Machine-learning estimates for materials that may not exist

[ML-r2SCAN+rVV10] glassy As54S35Se11 (remark: a learned potential made the glass): formation energy E_f = -0.02 eV per atom